Estimated by a model fitted to DFT

Crystal  Symmetry  Case  Method  Result
diamond cubic Si  Fd3̄m  Se_Si–Feᵢ  ML-estimated HSE06 hybrid DFT  association energy for Se_Si¹⁺ + Feᵢ¹⁺ ⇌ (Se_Si-Feᵢ)²⁺ (positive means attraction) 0.16 eV
HfO₂  Pca2₁  S_O–Hᵢ  estimated HSE06 hybrid DFT  association energy for S_O⁴⁺ + Hᵢ¹⁺ ⇌ (S_O-Hᵢ)⁵⁺ (positive means attraction) -0.34 eV
4H-SiC  -  Mg_C–Si_C  ML-HSE06 hybrid DFT  association energy for Mg_C²⁺ + Si_C⁰ ⇌ (Mg_C-Si_C)²⁺ (positive means attraction) 1.09 eV